These calculated values have been blurred a little, so none is exact

formula  space group  case  theory  remark  result
HfZrO4  Pc  substitutional La on the Hf site adjacent to one La atom in place of a host Zr atom, an ordered alloy  approximate HSE06  -  binding energy of the neutral pair 0.95 eV
wurtzite GaN  -  C substituting for Ga immediately neighbouring C at a site normally held by Ga  approximate HSE06  -  binding energy with the Fermi level at the conduction band's bottom 2.81 eV
3C-SiC  -  nearest-neighbour pair of the O-on-C substitution and a vacant C site  approximate HSE06  -  binding energy (positive if they attract) (O_C(+1) + v_C(0) → O_C–v_C(+1)) 1.94 eV
wurtzite AlN  P63mc  nearest-neighbour configuration of Zr occupying one Al site and a single C atom replacing N  approximate HSE06  at or just beyond a band edge in HSE06  -1/-2 level, VBM-referenced 5.73 eV
o-HfO2  Pca21  Ta on the Hf sublattice immediately neighbouring one N atom in place of a host O atom  approximate HSE06  some electrons of N_O–Ta_Hf(-8) may be the host's own; N_O–Ta_Hf(-8) may not be converged; some electrons of Ta_Hf(-5) may be the host's own; Ta_Hf(-5) may not be converged  binding energy (attraction positive) for N_O(-1) + Ta_Hf(-5) + 2 e⁻ → N_O–Ta_Hf(-8) -0.55 eV
boron nitride  F-43m, no. 216  diffusion of interstitial vanadium, zinc-blende, 2+ charge state, unpaired electrons: 3  approximate r²SCAN  If the spin changes on the way, to 1 unpaired electrons, the barrier in r2SCAN could be as low as 1.42 eV; If the spin changes on the way, to 1 unpaired electrons, the barrier in HSE06 could be as low as 1.44 eV  migration barrier for 3D diffusion 2.05 eV
c-In2O3  -  Al on the In sublattice immediately neighbouring the C_O substitutional defect  approximate HSE06  -  fixed-charge binding energy (q = +2) 0.88 eV
β-Ga2O3  C2/m  Mg on Ga's site next to interstitial H  approximate HSE06  -  binding energy (positive if they attract) (Fermi level at mid-gap) 0.33 eV
rhombohedral LaAlO3  -  complex of F substituting for O and a missing O atom  approximate HSE06  -  E(+3/+2) − E_VBM 3.57 eV
2H-MoS2  P63/mmc  interstitial H  approximate HSE06  -  location of ε(0/-1) above the valence band edge 0.9 eV
InGaZnO4  P2/m  vacant zinc site paired with a vacancy on the zinc site, an ordered alloy  approximate HSE06  v_Zn–v_Zn(-4) may not be converged; v_Zn–v_Zn can rearrange into a lower defect  -3/-4 thermodynamic level (from VBM) 2.56 eV
quartz-type GeO2  -  N on O's site next to Si on Ge's site  approximate HSE06  -  association energy for N_O(-1) + Si_Ge(0) → N_O–Si_Ge(-1) -0.21 eV